# Values estimated by a neural network for possibly hypothetical materials (not first-principles results)

ML-PBEsol+SOC run on Ti2Pd2Th [I4/mmm] finished: electrical resistivity at 300 K = 39.0 μΩ·cm
ML-PBEsol+SOC run on Y7HfN5 [R3m] finished: electrical resistivity at 300 K = 53 μΩ·cm
ML-r²SCAN run on Sn4Cu4CoLa4C2 [P1] finished: electrical resistivity at 300 K = 73 μΩ·cm
ML-r²SCAN run on Al7As2Ru3Rh14 [P4212] finished: electrical resistivity at 300 K = 26.5 μΩ·cm
ML-r²SCAN run on AuCuSr2 [P21/m] finished: electrical resistivity at 300 K = 17.4 μΩ·cm
ML-PBEsol run on Ir3Ca4O10 [P21/c] finished: electrical resistivity at 300 K = 107 μΩ·cm
ML-r²SCAN run on LaFe2As [Fm-3m] finished: electrical resistivity at 300 K = 89 μΩ·cm
ML-r²SCAN run on Rh4RuCu9Co2Ti2 [R-3m] finished: electrical resistivity at 300 K = 26.2 μΩ·cm
ML-r²SCAN run on AgBa6N [P-6m2] finished: electrical resistivity at 300 K = 108 μΩ·cm
ML-r²SCAN run on InAlMgSrB [R3m] finished: electrical resistivity at 300 K = 22.8 μΩ·cm
ML-r²SCAN run on Pb7Zn4Ba3 [Cmmm] finished: electrical resistivity at 300 K = 91 μΩ·cm
ML-r²SCAN run on PdLa3Ge2 [Pnma] finished: electrical resistivity at 300 K = 243 μΩ·cm
ML-r²SCAN run on PdNi3Al8 [Fm-3m] finished: electrical resistivity at 300 K = 7.3 μΩ·cm
ML-PBEsol run on Nb3C2HS [R3m] finished: electrical resistivity at 300 K = 37.2 μΩ·cm
ML-PBEsol run on SrCaHf2Ga2 [I4mm] finished: electrical resistivity at 300 K = 77 μΩ·cm
ML-r²SCAN run on CaLa2N2 [Immm] finished: electrical resistivity at 300 K = 48 μΩ·cm
ML-PBEsol run on WFeGaMn [P2/m] finished: electrical resistivity at 300 K = 57 μΩ·cm
ML-r²SCAN run on Rh3PtCu4 [P4/mmm] finished: electrical resistivity at 300 K = 10.9 μΩ·cm
ML-r²SCAN run on IrNdSi2 [Cmcm] finished: electrical resistivity at 300 K = 30.8 μΩ·cm
ML-PBEsol run on Sr6Al3Ir2Pt4 [R-3m] finished: electrical resistivity at 300 K = 33.3 μΩ·cm
ML-PBEsol+SOC run on CuLu3Y3Te2 [P-6m2] finished: electrical resistivity at 300 K = 98 μΩ·cm
ML-r²SCAN run on Ta8Hf2Si3 [C2] finished: electrical resistivity at 300 K = 128 μΩ·cm
ML-r²SCAN run on Sr2LaZn6 [P6/mmm] finished: electrical resistivity at 300 K = 53 μΩ·cm
ML-r²SCAN run on LuMgMn6Sn2Au2 [R-3m] finished: electrical resistivity at 300 K = 84 μΩ·cm